# Values estimated by a neural network for real and hypothetical materials (not first-principles results)

ML-r²SCAN with hybrid band edges run on a-ScTaO4 on top of GaN (remark: a learned potential made the glass; this method failed a lab check) finished: electron tunneling barrier = 1.59 eV